Surrogate-model predictions

B2 TiRe(110) deposited on cubic CaF2(110) by estimated r2SCAN+rVV10 (remark: this method failed a lab check: work of separation) => work of separation per unit area 0.74 J m-2
cubic ScAl3(110) deposited on L12 Ni3Si(110) by estimated r2SCAN+rVV10 => work of separation per unit area 4.5 J m-2
trigonal TiS2(0001) deposited on thortveitite-type Lu2Si2O7(010) by estimated r2SCAN+rVV10 => work of separation per unit area 0.49 J m-2
rhombohedral CdCl2(0001) deposited on rhombohedral KDyS2(0001) by estimated r2SCAN+rVV10 => work of separation per unit area 0.23 J m-2
Pd(001) on Sn-ended Ti2SnC(0001) (211 MAX structure) by estimated r2SCAN+rVV10 (remark: this method has passed no lab check, and failed one on pairs that react) => interface separation energy 3.91 J m-2
monoclinic Ag2SiS3(001) deposited on orthorhombic Ba2ZnAs2(010) by estimated r2SCAN+rVV10 => work of separation per unit area 0.9 J m-2
fcc Co(100) deposited on rhombohedral La4Ti3O12(10-14) by estimated r2SCAN+rVV10 (remark: this method failed a lab check: work of separation) => work of separation per unit area 1.09 J m-2
NaCl-type NdTe(100) deposited on cubic SnTe(100) by estimated r2SCAN+rVV10 (remark: this method failed a lab check: work of separation) => work of separation per unit area 0.99 J m-2
Ce(111) on LiGaO2(100) (β-NaFeO2 structure) by estimated r2SCAN+rVV10 (remark: this method failed a lab check: a work of adhesion's change between two substrates) => interface separation energy 2.38 J m-2
P63/mmc WSe2(0001) on P63/mmc CuScO2(10-10) by estimated r2SCAN+rVV10 => work of separation per unit area 0.34 J m-2
cubic V3Si(110) deposited on TaN(10-11) (P-6m2) by estimated r2SCAN+rVV10 => work of separation per unit area 4.48 J m-2
B2 ErMg(100) deposited on orthorhombic InPO4(010) by estimated r2SCAN+rVV10 (remark: this method failed a lab check: work of separation) => work of separation per unit area 3.7 J m-2
Rh(001)–Li2SiO3(100) (lithium metasilicate type) interface by estimated r2SCAN+rVV10 (remark: this method failed a lab check: a work of adhesion's change between two substrates) => interface separation energy 0.75 J m-2
CsCl-type YbPd(110) deposited on 1T-PdTe2(0001) by estimated r2SCAN+rVV10 => work of separation per unit area 1.98 J m-2
hexagonal MoC(10-10) deposited on B2 YAg(110) by estimated r2SCAN+rVV10 => work of separation per unit area 3.39 J m-2
hexagonal Hf2S(0001) deposited on tetragonal TlSe(211) by estimated r2SCAN+rVV10 (remark: this method failed a lab check: work of separation) => work of separation per unit area 3.76 J m-2